The numbers that follow are not calculations or measurements: all are machine-learned estimates of what the specified method would give. Some random noise has been added.

The ML-predicted HSE06 value of the incremental interstitial binding energy for the complex formed when the Zr_i defect joins a vacancy with two Te on neighbouring lattice sites in Si (remark: all defects neutral) is 2.1 eV.
The total neutral-cluster binding energy that ML-predicted HSE06 assigns to a single Al2As2V defect in Ge (Fd-3m) is 3.9 eV.
We report the ML-predicted HSE06 binding energy of the added interstitial for the defect in Ge made by adding a single Al interstitial to the P4V complex (remark: all defects neutral) as 4.0 eV.
The value we adopt for the ML-predicted HSE06 interstitial-to-cluster binding energy of silicon containing a single Pd interstitial attached to a vacant site bordered by three Be in substitutional positions (remark: all defects neutral) is 2.8 eV.
For the pairwise binding energy of silicon containing the Li_i defect and substitutional P as nearest neighbours (remark: all defects neutral), ML-predicted HSE06 yields about 0.5 eV.
The ML-predicted HSE06 value of the interstitial detachment energy (cost of moving the added interstitial far from the cluster, all species neutral) for an extra Co atom between lattice sites added to the dopant-decorated vacancy SeV in Ge (Fd-3m) is about 2.98 eV.
The ML-predicted HSE06 result for the interstitial binding energy (relative to the existing neutral cluster and a distant neutral interstitial, positive if bound) of the Mn interstitial bound to a vacancy decorated with four In on adjacent substitutional sites in Si (Fd-3m) is 1.6 eV.
